Calculated results with some random noise added

approximate HSE06 predicts that the first-neighbour pair formed by Mg at a site normally held by Ga and F substituting for O in β-Ga2O3 has a complex binding energy with E_F at the host's own trapped hole's level of 0.83 eV.
approximate HSE06 gives C on O's site next to Nb on Hf's site in monoclinic HfO2 (P21/c) a ε(-1/-2) referenced to the valence band edge of 5.13 eV.